(01-18)-oriented PdNb3N4 surface [R-3m]
functional: ML-r2SCAN+rVV10
surface energy: 1.58 J/m²

BiSbO4 [P-1], for T = 300 K
functional: ML-r2SCAN meta-GGA
isotopically pure lattice thermal conductivity: 2.62 W/(m K)

ZnxCd1−xSe (x = 0.375)/Al0.5Ga0.5As0.1875Sb0.8125 interface on GaAs(001)
functional: ML-HSE06+SOC
remark: this method failed a lab check
electron barrier from the first layer into the second: 0.63 eV

CaFePuO6 [P-31c], for T = 300 K
functional: ML-r2SCAN meta-GGA
isotopically pure lattice thermal conductivity: 5.0 W/(m K)

BiGaO3 [P4mm]
functional: ML-r2SCAN meta-GGA
hole mass: 0.90 m_e

Ba2SiO2S2 [P21/m], (10-1) surface
functional: ML-r2SCAN+rVV10
surface energy: 0.51 J/m²

(11-20)-oriented LaTaGe3 surface [P63/mmc]
functional: ML-r2SCAN meta-GGA
work function: 4.31 eV

niobium digermanide/aluminum nitride (0001)
functional: ML-r2SCAN meta-GGA
interface energy: 2.40 J/m²